Machine-learning estimates, not calculations

According to ML-r2SCAN, interstitial He diffusion in ZnTe (F-43m) (zinc-blende, charge 0) has an energy barrier for diffusion (excluding formation) of 0.66 eV. According to estimated r2SCAN, vacancy-mediated Ti_B (V_B partner) [0] in BAs (zinc-blende) has a migration barrier of 3.94 eV.